Machine-learning estimates, not calculations

When the TiSi<sub>2</sub>(010) [Fddd]/cubic FeNi<sub>3</sub>(100) interface is calculated with ML-predicted r2SCAN+rVV10, the work of separation is 4.47 J/m².
We ran ML-predicted r2SCAN+rVV10 on the cubic CoSi<sub>2</sub>(110)/cubic KCl(110) interface (remark: this method failed a lab check: work of separation) and found that its work of separation is 0.45 J/m².
We ran ML-predicted r2SCAN+rVV10 on the hexagonal TaB<sub>2</sub>(0001)/D022 NbGa<sub>3</sub>(112) interface and found that its work of separation is 4.3 J/m².
When the hcp Os(10-10)/tetragonal ZnGeP<sub>2</sub>(100) interface is calculated with ML-predicted r2SCAN+rVV10 (remark: this method failed a lab check: work of separation), the work of separation is 2.99 J/m².
We ran ML-predicted r2SCAN+rVV10 on the α-Ti<sub>3</sub>AlC<sub>2</sub>(0001)/hexagonal YGa<sub>2</sub>(10-11) interface and found that its work of separation is 3.14 J/m².
When the cubic ZrO<sub>2</sub>(110)/SiO<sub>2</sub>(110) [I-42d] interface is calculated with ML-predicted r2SCAN+rVV10, the work of separation is 2.36 J/m².
When the TaN(10-11) [P-62m]/cubic HfB<sub>12</sub>(110) interface is calculated with ML-predicted r2SCAN+rVV10, the work of separation is 3.92 J/m².
When the orthorhombic Zn<sub>2</sub>SnO<sub>4</sub>(010) [spinel (110)]/zinc-blende AlSb(110) interface is calculated with ML-predicted r2SCAN+rVV10, the work of separation is 2.22 J/m².
We ran ML-predicted r2SCAN+rVV10 on the orthorhombic Li<sub>2</sub>PdO<sub>2</sub>(001)/monoclinic TiS<sub>3</sub>(101) interface and found that its work of separation is 0.41 J/m².
We ran ML-predicted r2SCAN+rVV10 on the tetragonal BaTiO<sub>3</sub>(100)/tetragonal PbTiO<sub>3</sub>(100) interface and found that its work of separation is 2.58 J/m².
We ran ML-predicted r2SCAN+rVV10 on Cmcm Nb2B3(111) on Im-3m Na(110) and found that its work of separation is 1.32 J/m².
When the hexagonal Nb<sub>3</sub>S<sub>4</sub>(10-10)/rock-salt LaBi(100) interface is calculated with ML-predicted r2SCAN+rVV10, the work of separation is 1.3 J/m².
We ran ML-predicted r2SCAN+rVV10 on the bcc Nb(110)/tetragonal CaMoO<sub>4</sub>(001) interface (remark: this method failed a lab check: work of separation) and found that its work of separation is 2.36 J/m².
We ran ML-predicted r2SCAN+rVV10 on the cubic ZrN(100)/rock-salt ErAs(100) interface and found that its work of separation is 1.37 J/m².
When the Ta(110)/ReB<sub>2</sub>(10−10) interface is calculated with ML-predicted r2SCAN+rVV10 (remark: this method has passed no lab check, and failed one on pairs that react), the work of separation is 5.98 J/m².
When the cubic SrS(100)/hexagonal K<sub>3</sub>As(0001) interface is calculated with ML-predicted r2SCAN+rVV10, the work of separation is 0.29 J/m².